Approximate values from a learned model for possibly hypothetical materials

## Ru3Bi gate on a-Al2O3, interfacial oxygen 2 nm⁻²
ML-r²SCAN results
remark: a learned potential made the glass
ideal work of separation with unrelaxed surfaces: 1.0 J m⁻²